Estimated by a model fitted to DFT

According to ML-predicted r2SCAN+rVV10, I4/mcm TiSb2(110) on P63/mmc K3P(10-10) (remark: this method failed a lab check: work of separation) has an interface separation energy of 0.8 J/m2.
At the ML-predicted r2SCAN+rVV10 level, monoclinic NdB3O6 (10-1) on top of orthorhombic AgCuS (010) shows an interface separation energy of 0.4 J/m2.
According to ML-predicted r2SCAN+rVV10, cubic Fe (110) on top of orthorhombic ZrPtGe (001) has an interface separation energy of 3.7 J/m2.
According to ML-predicted r2SCAN+rVV10, cubic Ni3Si (110) on top of orthorhombic GeAsSe (001) (remark: this method failed a lab check: work of separation) has an interface separation energy of 2 J/m2.
According to ML-predicted r2SCAN+rVV10, hexagonal Re (10-11) on top of tetragonal ScVO4 (110) (remark: this method failed a lab check: work of separation) has an interface separation energy of 2.1 J/m2.
At the ML-predicted r2SCAN+rVV10 level, Im-3m Nb(110) on Fm-3m KCl(100) (remark: this method failed a lab check: work of separation) shows an interface separation energy of 0.4 J/m2.
At the ML-predicted r2SCAN+rVV10 level, tetragonal AlInP2 (001) [zincblende (100)] on top of orthorhombic CaZrO3 (010) shows an interface separation energy of 1.3 J/m2.
At the ML-predicted r2SCAN+rVV10 level, hexagonal Y5Si3 (10-10) on top of cubic YN (100) (remark: this method failed a lab check: work of separation) shows an interface separation energy of 1.6 J/m2.
At the ML-predicted r2SCAN+rVV10 level, tetragonal WB (001) on top of hexagonal Tm (10-11) shows an interface separation energy of 3.8 J/m2.
According to ML-predicted r2SCAN+rVV10, cubic GaAs (100) on top of tetragonal LaOCl (001) has an interface separation energy of 0.5 J/m2.
At the ML-predicted r2SCAN+rVV10 level, orthorhombic CuTe (001) on top of tetragonal Gd2BiO2 (001) shows an interface separation energy of 2 J/m2.
At the ML-predicted r2SCAN+rVV10 level, Cmcm NiB(110) on P42/mnm V8N(110) shows an interface separation energy of 5.8 J/m2.
At the ML-predicted r2SCAN+rVV10 level, tetragonal MoO2 (001) on top of cubic ThGe (100) shows an interface separation energy of 1.8 J/m2.
At the ML-predicted r2SCAN+rVV10 level, Pnma YF3(101) on Fm-3m Li2S(111) shows an interface separation energy of 0.7 J/m2.
According to ML-predicted r2SCAN+rVV10, Pnnm Ti2Se(100) on Fm-3m Pt(100) has an interface separation energy of 4.9 J/m2.
According to ML-predicted r2SCAN+rVV10, orthorhombic CaTi2O4 (001) on top of orthorhombic ScSi (001) has an interface separation energy of 1.5 J/m2.
At the ML-predicted r2SCAN+rVV10 level, cubic Ni3Si (110) on top of tetragonal Ba2OTe (001) (remark: this method failed a lab check: work of separation) shows an interface separation energy of 1.6 J/m2.
According to ML-predicted r2SCAN+rVV10, I4/mcm Hf2Ge(112) on P63/mmc Mg(0001) has an interface separation energy of 2.2 J/m2.
At the ML-predicted r2SCAN+rVV10 level, tetragonal YSi2 (103) on top of orthorhombic K2PtS2 (011) (remark: this method failed a lab check: work of separation) shows an interface separation energy of 0.4 J/m2.
According to ML-predicted r2SCAN+rVV10, Pm-3m LaSn3(111) on I4/mmm In(001) has an interface separation energy of 1.1 J/m2.
According to ML-predicted r2SCAN+rVV10, P6/mmm YB2(11-20) on Pbam Ca2SnO4(101) (remark: this method failed a lab check: work of separation) has an interface separation energy of 1.8 J/m2.
According to ML-predicted r2SCAN+rVV10, tetragonal CaWO4 (001) on top of SiO2 (001) [P4_32_12] has an interface separation energy of 2.3 J/m2.
At the ML-predicted r2SCAN+rVV10 level, tetragonal CaHBr (001) on top of rhombohedral CuCrO2 (1-102) shows an interface separation energy of 0.3 J/m2.
According to ML-predicted r2SCAN+rVV10, cubic NiAl (110) on top of orthorhombic HfSi2 (010) has an interface separation energy of 3.3 J/m2.
At the ML-predicted r2SCAN+rVV10 level, cubic ScPt3 (111) on top of cubic Au (111) shows an interface separation energy of 3.3 J/m2.
At the ML-predicted r2SCAN+rVV10 level, cubic TaN (100) on top of tetragonal ZnIn2Te4 (001) (remark: this method failed a lab check: work of separation) shows an interface separation energy of 1.3 J/m2.
According to ML-predicted r2SCAN+rVV10, cubic LaRh2 (111) on top of rhombohedral Ni3C (10-14) has an interface separation energy of 3.3 J/m2.
According to ML-predicted r2SCAN+rVV10, Fm-3m ThSe(100) on R-3m RbSmO2(10-11) (remark: this method failed a lab check: work of separation) has an interface separation energy of 0.7 J/m2.
According to ML-predicted r2SCAN+rVV10, tetragonal Hf2Ge (101) on top of rhombohedral PtCoO2 (0001) has an interface separation energy of 6 J/m2.
At the ML-predicted r2SCAN+rVV10 level, F-43m GaP(110) on I-42d ZnSiAs2(110) shows an interface separation energy of 1.9 J/m2.
According to ML-predicted r2SCAN+rVV10, tetragonal Ta2Ni (110) on top of rhombohedral RbTbSe2 (0001) (remark: this method failed a lab check: work of separation) has an interface separation energy of 0.5 J/m2.
At the ML-predicted r2SCAN+rVV10 level, cubic PdGa (100) on top of orthorhombic PdGe (101) shows an interface separation energy of 2.1 J/m2.